{"compound": "triclinic Ag4 Al14 Ca2 I29 N9 S4", "space_group": "P-1, no. 2", "method": "ML-r2SCAN+rVV10", "bulk modulus K [GPa]": 16.1}